Surrogate-model predictions

## TiSi(210)/CsPbF$_3$(110) stack
ML-estimated r²SCAN+rVV10 results
remark: this method failed a lab check: work of separation
work of separation: 0.96 J/m²

## Co$_2$Si(101)/GaGeTe(0001) stack
ML-estimated r²SCAN+rVV10 results
remark: this method failed a lab check: work of separation
work of separation: 1.17 J/m²

## ZrTe(10$\bar{1}$0)/LuS(100) stack
ML-estimated r²SCAN+rVV10 results
work of separation: 1.18 J/m²

## Cd(0001)/Pt(111) stack
ML-estimated r²SCAN+rVV10 results
work of separation: 2.71 J/m²

## Ti$_3$B$_4$(001)/NaAlF$_4$(010) stack
ML-estimated r²SCAN+rVV10 results
remark: this method failed a lab check: work of separation
work of separation: 0.38 J/m²

## PtGe$_2$(010)/InSe(0001) (P6$_3$/mmc) stack
ML-estimated r²SCAN+rVV10 results
remark: this method failed a lab check: work of separation
work of separation: 0.3 J/m²

## Pnma Nb2C(100) on P63/mmc WSe2(0001)
ML-estimated r²SCAN+rVV10 results
remark: this method failed a lab check: work of separation
work of separation: 1.28 J/m²

## TaSi$_2$(10$\bar{1}$1)/Ca$_2$Ge(001) stack
ML-estimated r²SCAN+rVV10 results
remark: this method failed a lab check: work of separation
work of separation: 1.9 J/m²